A fitted model's guesses

We ran ML-HSE on RbY<sub>2</sub>AgS<sub>4</sub> (#8) and found that its predicted band gap is 2.4 eV.
We ran ML-r²SCAN on amorphous Al56Nb27Ti17 oxide (remark: a learned potential made the glass) and found that its static dielectric constant is 15.
We ran ML-r²SCAN on V3Co4Ag (P4/mmm) and found that its energy of formation is 0.0 eV per atom.
When rhombohedral YI<sub>3</sub>(0001) on a tetragonal CuInS<sub>2</sub>(101) substrate is calculated with ML-r²SCAN+rVV10 with HSE06 band edges, the valence offset (film less substrate) is -1.0 eV.